Values estimated by a neural network for known or invented materials

ordered Hg₀.₇₅Zn₀.₂₅Te in P4̄m2, No. 115
functional: ML-r²SCAN+rVV10, quasi-harmonic to first order
mean linear thermal expansion at 300 K by r2SCAN: 5.6 10⁻⁶/K

USnPbWO8 in Cm
functional: ML-r²SCAN+U
shear modulus: 59 GPa